Estimated by a model fitted to DFT

P-6m2 LiPd(10-11) on I41md NbP(103) by estimated r2SCAN+rVV10 → work of separation 2.4 J/m²
tetragonal ZrAl3(001)/CsCl-type TbMg(100) by estimated r2SCAN+rVV10 → work of separation 2.5 J/m²
cubic RuAl(110)/tetragonal MnAl(201) by estimated r2SCAN+rVV10 → work of separation 3.5 J/m²
tetragonal TaTe4(100)/rutile-type IrO2(100) by estimated r2SCAN+rVV10 → work of separation 0.8 J/m²
tetragonal SrGa4(112)/CsCl-type TiTc(100) by estimated r2SCAN+rVV10 → work of separation 3.5 J/m²
tetragonal WSi2(001)/orthorhombic Cu3AsS4(110) by estimated r2SCAN+rVV10 (remark: this method failed a lab check: work of separation) → work of separation 1.6 J/m²
hexagonal Ho(0001)/trigonal SrMg2N2(0001) by estimated r2SCAN+rVV10 (remark: this method failed a lab check: work of separation) → work of separation 1.9 J/m²
cubic YbHg(100)/hexagonal Hf(10-11) by estimated r2SCAN+rVV10 → work of separation 2.6 J/m²